Machine-learning estimates, not calculations

tetragonal WSi$_2$(001)/cubic ScAl$_3$(100) junction by ML-predicted r²SCAN+rVV10 → work of separation 2.83 J/m²
monoclinic Cu$_2$SiSe$_3$(010)/cubic Ag$_2$O(110) junction by ML-predicted r²SCAN+rVV10 → work of separation 0.91 J/m²
tetragonal Hf$_3$Te$_2$(001)/orthorhombic InPO$_4$(011) junction by ML-predicted r²SCAN+rVV10 (remark: this method failed a lab check: work of separation) → work of separation 0.43 J/m²
Pm-3m Ni3Si(110) on Fd-3m ZnAl2S4(100) by ML-predicted r²SCAN+rVV10 (remark: this method failed a lab check: work of separation) → work of separation 1.85 J/m²